Properties predicted by machine learning for materials that may not exist (not simulated directly)

With ML-r2SCAN, we obtain for the Sc-Cu-Pd compound Sc3CuPd2 (space group P-3m1) an imaginary part of the interband dielectric function at 5 eV of 11.5.
With ML-r2SCAN, we obtain for the Cu-Au-Mn compound Cu3AuMn4 (space group P4/mmm) a transverse wave speed cT of 2.27 km/s.
Calculations on the Sr-Au-Sn compound SrAu11Sn (space group C2/m) with ML-r2SCAN yield an E_coh (SOC) of 3.62 eV/atom.
With ML-r2SCAN, we obtain for Ca2LaGa7P8S2 (space group R3m) (for T = 300 K) an off-diagonal contribution to lattice thermal conductivity in percent of 2.4.